{"formula": "PtCu₂Ga₂", "sg": "C2/m", "xc": "ML-r²SCAN", "interband contribution to ε2 at 1.5 eV": 21}